Surrogate-model predictions

wurtzite aluminum nitride (space group P6_3mc, #186), Ti(Al)–Mn(Al) by estimated DFT-HSE06 (remark: shallow levels aren't counted) => (2+/+) CTL above the VBM 0.74 eV
SiC (space group F-43m), As migration by the vacancy mechanism, 3C, on C's site, paired with a vacancy of C, charge -1 by surrogate DFT-r2SCAN => migration barrier 4.2 eV
hafnium oxide (HfO2) (space group Pca2_1, #29), O(i)–W(Hf) by estimated DFT-HSE06 (remark: shallow levels aren't counted) => (5−/6−) CTL above the VBM 5.33 eV
bixbyite indium oxide (space group Ia-3, #206), V(O)–Be(In) by ML-predicted DFT-HSE06 (remark: shallow levels aren't counted) => (2+/+) CTL above the VBM 0.52 eV